Estimated by a model fitted to DFT

A nearest-neighbor pair of Sn on the Hf site and Cd on the Hf site in monoclinic HfO2 [P21/c] was studied in surrogate HSE06 (remark: shallow levels aren't counted), where its thermodynamic +1/0 level above the valence band equals 0.38 eV.